Surrogate-model predictions

* GaN, (Se_{N} + N_{i}) complex: estimated HSE06 binding energy for neutral defects (positive means attraction) 0.97 eV
* ferroelectric orthorhombic HfO2, (Re_{Hf} + Hf_{i}) complex: surrogate HSE06 binding energy for (Re_{Hf}-Hf_{i})^{7-} formed from Re_{Hf}^{5-} + Hf_{i}^{2-} (positive means attraction) 0.65 eV
* GaP, (O_{P} + Ga_{i}) complex: surrogate HSE06 binding energy for (O_{P}-Ga_{i})^{2+} formed from O_{P}^{+} + Ga_{i}^{+} (positive means attraction) 1.4 eV
* c-BN, (C_{N} + Ti_{B}) complex: surrogate HSE06 binding energy for (C_{N}-Ti_{B})^{+} formed from C_{N}^{0} + Ti_{B}^{+} (positive means attraction) 0.12 eV
* CdTe, (C_{Te} + V_{Te}) complex: estimated HSE06 binding energy for (C_{Te}-V_{Te})^{2-} formed from C_{Te}^{2-} + V_{Te}^{0} (positive means attraction) 0.39 eV
* ZnO, pair made of a fluorine substitutional on oxygen and the vanadium interstitial: surrogate HSE06 binding energy for (F_{O}-vanadium_{i})^{0} formed from F_{O}^{+} + vanadium_{i}^{+} + 2 e⁻ (positive means attraction) -0.35 eV
* zinc-blende GaAs [F-43m], Te on As's site next to interstitial Ni: ML-predicted HSE06 binding energy for neutral defects (positive means attraction) 0.05 eV
* Si, (Ag_{Si} + N_{i}) complex: ML-HSE06 binding energy for neutral defects (positive means attraction) 1.45 eV